At the ML-r2SCAN level, RaSrAl4Ga4Cu18 [P-6m2, #187] shows a plasma frequency of 4.7 eV. At the ML-r2SCAN level, CsIr5 [P6/mmm, #191] shows a plasma frequency of 5.0 eV. At the ML-r2SCAN level, FeRh3Ga2 [P4/mmm] shows a plasma frequency of 3.9 eV. At the ML-r2SCAN level, Sr3GaAl4 [P2/m, #10] shows a plasma frequency of 3.0 eV. According to ML-r2SCAN, Ba2Ca4Sc3Sb [P-4m2, #115] has a plasma frequency of 1.4 eV. At the ML-r2SCAN level, Fe4Rh5Ir4 [P1, #1] shows a plasma frequency of 2.8 eV. According to ML-r2SCAN, Li5Ca7Ni11 [Cmcm, #63] has a plasma frequency of 2.4 eV. According to ML-r2SCAN, RbZn13Mo4Pd2Rh3 [P2, #3] has a plasma frequency of 2.7 eV. At the ML-r2SCAN, from the Fermi surface level, OIr3 [C2/m, #12] shows an average plasma frequency of 5.8 eV. At the ML-r2SCAN level, Ni3Au2Al4 [I4/mmm, #139] shows a r2SCAN plasma frequency of 6.3 eV. At the ML-r2SCAN level, Ta2Mn11Ga3 [Pm-3m, #221] shows a plasma frequency of 2.3 eV. At the ML-r2SCAN level, Hf8NiGe2C [Immm, #71] shows a plasma frequency of 2.5 eV. At the ML-r2SCAN level, ZrTa3O [P63/m, #176] shows a plasma frequency of 3.2 eV. According to ML-r2SCAN, Sn3Au2In7 [Cmmm, #65] has a plasma frequency of 5.9 eV. According to ML-r2SCAN, Y2Zn15Si3Pd4 [P6/mmm] has a plasma frequency of 4.0 eV. According to ML-r2SCAN, Ta4SbSe [Pmma, #51] has a plasma frequency of 3.0 eV. At the ML-r2SCAN level, Hf9Fe8Ge3 [C2/c] shows a plasma frequency of 1.5 eV. At the ML-r2SCAN level, AlSn3Pb12Au9S2 [P2/c, #13] shows a plasma frequency of 3.4 eV. According to ML-r2SCAN, Ba15La5Mg16Zn16 [I4/m, #87] has a plasma frequency of 1.8 eV. At the ML-r2SCAN level, ZrBe3 [R-3m] shows a plasma frequency of 3.4 eV. According to ML-r2SCAN+rVV10, Na2Sr5Tl3V3Te15W2 [Cmcm, #63] has a plasma frequency of 0.7 eV. According to ML-r2SCAN, BaCu6Si2 [P4/mmm] has a plasma frequency of 5.1 eV. At the ML-r2SCAN level, Zr3Mn2Pt [P4/mmm, #123] shows a plasma frequency of 3.9 eV. According to ML-r2SCAN, Co3Ga [Fm-3m, #225] has a plasma frequency of 7.1 eV.